ML estimates for known or invented materials (not simulated directly)

| Crystal | Space group | System | Functional | Remark | Result |
|---|---|---|---|---|---|
| amorphous Zn80Li20 oxide | - | - | ML-r²SCAN with HSE06's shift | a learned potential made the glass; this method failed a lab check | predicted E<sub>g</sub> (Tauc) 2.37 eV |
| amorphous 43.5GeO<sub>2</sub>·38.8ZnO·17.6B<sub>2</sub>O<sub>3</sub> | - | - | ML-r²SCAN+rVV10 | a learned potential made the glass | volumetric mass density 4.03 g/cm³ |
| PuSiF | P4/nmm | (102) surface | ML-r²SCAN | - | E<sub>surf</sub> 0.81 J m⁻² |
| monoclinic NbVRu<sub>2</sub>Sb<sub>2</sub> | Pm | Ru on the Sb site (Ru<sub>Sb</sub>) | ML-HSE06 | further charges may be stable | (0/−) defect level above the top of the valence band 0.40 eV |